Formula  Space group  Functional  Crystal density [g/cc]
CoSnIn2  R-3m  ML-r2SCAN  7.74